Ru(0001)/rock salt-type TiN(110) stack by ML-r2SCAN+rVV10 (remark: this method failed a lab check) → work of separation W_sep 3.98 J/m^2
monoclinic Sr₂NbIn₂GeRh₂O₁₄ (C2/m) by ML-r2SCAN, from the Fermi surface → ⟨ω_p⟩ 0.65 eV
cubic ordered Mg₀.₂₅Cd₀.₇₅Se (P4̄3m) by ML-r2SCAN+rVV10 (remark: without LO-TO splitting) → highest-frequency Γ mode without LO–TO splitting 281 cm⁻¹
Cd2SiO4 (Pnma), (100) surface, from the bulk band edges by ML-HSE06 → E_vac − E_VBM 6.87 eV